Crystal	Space group	Method	k-linear conduction-band spin-splitting coefficient [eV Å]
As2MoO8	C2/m	ML-r2SCAN+SOC	0.000
strontium titanium oxide SrTi2O5	C2/m	ML-r2SCAN+SOC	0.000
HgSb(PO4)2	C2/m	ML-r2SCAN+SOC	0.000
HgGa4As4Se	R3m	ML-r2SCAN+SOC	0.156